Compound & Symmetry & Case & Method & Remark & Result \\
\hline
MnN4P2 & Pna21 & O_P center & an ML model of the study of a defect (r2SCAN+rVV10, against HSE06's band edges) & further charges may be stable & defect's formation energy in mid-gap, under the growth that favours it 6.1 eV \\
AsS2 & P21 & F_S center, in the growth that favours it most & ML-r2SCAN+rVV10 with HSE06 band edges & further charges may be stable & formation energy with Fermi level in mid gap 1.0 eV \\
YF3 & Pnma & S on F's site & an ML model of the study of a defect (r2SCAN, against HSE06's band edges) & further charges may be stable & defect's formation energy in mid-gap, under the growth that favours it 2.9 eV \\
YAl3N4 & Cm & Pm on Y's site & an ML model of the study of a defect (r2SCAN, against HSE06's band edges) & further charges may be stable & defect's formation energy in mid-gap, under the growth that favours it 0.3 eV \\